amorphous Si84Sn16 oxide by ML-r2SCAN+rVV10 (remark: a learned potential made the glass) -> Young's modulus (Y) 67 GPa
melt-quenched amorphous Te34Se24As23C19 by ML-r2SCAN+rVV10 (remark: a learned potential made the glass) -> Young's modulus (Y) 19.6 GPa
melt-quenched amorphous BaO-HfO2-Nb2O5 (32.1 mol% HfO2 and 7 mol% Nb2O5, balance BaO) by ML-r2SCAN+rVV10 (remark: a learned potential made the glass) -> Young's modulus (Y) 55 GPa
melt-quenched amorphous Al2O3-TiO2-La2O3 (40 mol% TiO2 and 10.4 mol% La2O3, balance Al2O3) by ML-r2SCAN+rVV10 (remark: a learned potential made the glass) -> Young's modulus (Y) 129 GPa